Estimated by a model fitted to DFT

ML-estimated r2SCAN+rVV10 run on TaC(100)/NbRh₃(100) stack finished: W_sep = 3.33 J/m2
ML-estimated r2SCAN+rVV10 run on CaCl₂(110)/Mg₂Si(110) stack finished: W_sep = 0.51 J/m2
ML-estimated r2SCAN+rVV10 run on Pd(111)/ZnTiO₃(101̄4) stack (remark: this method failed a lab check: work of separation) finished: W_sep = 1.29 J/m2
ML-estimated r2SCAN+rVV10 run on ErMg(110)/Ti₅Al₂C₃(0001) stack finished: W_sep = 2.97 J/m2
ML-estimated r2SCAN+rVV10 run on Pm-3m HoRh(110) on P63/mmc Ru(0001) finished: W_sep = 3.8 J/m2
ML-estimated r2SCAN+rVV10 run on V₅Si₃(110)/ErMg(110) stack finished: W_sep = 3.05 J/m2
ML-estimated r2SCAN+rVV10 run on Pm-3m LiTl(100) on Pm-3m NdCd(100) finished: W_sep = 1.77 J/m2
ML-estimated r2SCAN+rVV10 run on monoclinic MoO₂(101̄)/Sb₂Te₃(0001) stack (remark: this method failed a lab check: work of separation) finished: W_sep = 0.28 J/m2
ML-estimated r2SCAN+rVV10 run on cubic C(110)/BaTiF₆(011̄2) stack finished: W_sep = 0.4 J/m2
ML-estimated r2SCAN+rVV10 run on ScAlN₂(010) [wurtzite (10-10)]/Si₂CN₄(100) stack finished: W_sep = 2.19 J/m2
ML-estimated r2SCAN+rVV10 run on TiAlN₂(001) [rock salt (100)]/NdZn(100) stack finished: W_sep = 2.04 J/m2
ML-estimated r2SCAN+rVV10 run on HfN(100)/ZnO(101̄0) stack (remark: this method failed a lab check: work of separation) finished: W_sep = 2.32 J/m2
ML-estimated r2SCAN+rVV10 run on ThN(100)/Sr₂Sn(100) stack (remark: this method failed a lab check: work of separation) finished: W_sep = 0.92 J/m2
ML-estimated r2SCAN+rVV10 run on AuZn(100)/ScNiSb(100) stack (remark: this method failed a lab check: work of separation) finished: W_sep = 2.39 J/m2
ML-estimated r2SCAN+rVV10 run on In(110)/ScNbO₄(010) stack (remark: this method failed a lab check: work of separation) finished: W_sep = 0.43 J/m2
ML-estimated r2SCAN+rVV10 run on Ru(101̄1)/Ti₃O(0001) stack finished: W_sep = 6.37 J/m2
ML-estimated r2SCAN+rVV10 run on SrGa₄(112)/LaMg₂(100) stack finished: W_sep = 1.88 J/m2
ML-estimated r2SCAN+rVV10 run on ScAl₃(100)/FePd(001) stack finished: W_sep = 4.35 J/m2
ML-estimated r2SCAN+rVV10 run on Be(0001) on MgGa2O4(001) (spinel structure) (remark: this method failed a lab check: a work of adhesion's change between two substrates) finished: W_sep = 0.64 J/m2
ML-estimated r2SCAN+rVV10 run on Pd₃S(110)/Au(110) stack finished: W_sep = 2.44 J/m2
ML-estimated r2SCAN+rVV10 run on LiGa(111)/Nb₃Ge(111) stack finished: W_sep = 2.5 J/m2
ML-estimated r2SCAN+rVV10 run on Pt(111) deposited on OsO₂(110) (remark: this method has passed no lab check, and failed one on pairs that react) finished: W_sep = 1.98 J/m2
ML-estimated r2SCAN+rVV10 run on Al(111) deposited on SrMoO₄(001) (remark: this method failed a lab check: a work of adhesion's change between two substrates) finished: W_sep = 0.73 J/m2
ML-estimated r2SCAN+rVV10 run on TaNi₂(110)/LiGa(111) stack finished: W_sep = 2.46 J/m2
ML-estimated r2SCAN+rVV10 run on R-3m Sb2Te2Se(0001) on I41/amd BaCu2O2(100) finished: W_sep = 0.57 J/m2
ML-estimated r2SCAN+rVV10 run on Cu₃Sn(100)/Th(111) stack finished: W_sep = 2.51 J/m2
ML-estimated r2SCAN+rVV10 run on Sc₂Se₃(001)/Ca₃GeO(121) stack finished: W_sep = 0.96 J/m2
ML-estimated r2SCAN+rVV10 run on Cmcm YSi(001) on R-3m Bi3Se4(0001) finished: W_sep = 1.33 J/m2
ML-estimated r2SCAN+rVV10 run on ErNiSb(110)/CaBr₂(110) stack finished: W_sep = 0.65 J/m2
ML-estimated r2SCAN+rVV10 run on SrCaGe(100)/P(010) stack finished: W_sep = 0.94 J/m2
ML-estimated r2SCAN+rVV10 run on SnS₂(0001)/ZnAs₂(010) stack finished: W_sep = 0.16 J/m2
ML-estimated r2SCAN+rVV10 run on Pd₃B(110)/RuAl(100) stack finished: W_sep = 4.45 J/m2